Estimated by a model fitted to DFT

ML-estimated r2SCAN+rVV10 run on hexagonal Tl(101̄0) deposited on orthorhombic SrSnO₃(010) (remark: this method failed a lab check: work of separation) finished: work of separation = 0.9 J/m²
ML-estimated r2SCAN+rVV10 run on cubic LaZn(110) deposited on cubic HoTl(110) finished: work of separation = 2.1 J/m²